Surrogate-model predictions

1. rutile (TiO2), niobium at the titanium position neighboring sulfur at the oxygen position: estimated HSE06 (remark: shallow levels aren't counted) transition level (5+/3+) above E_v 1.26 eV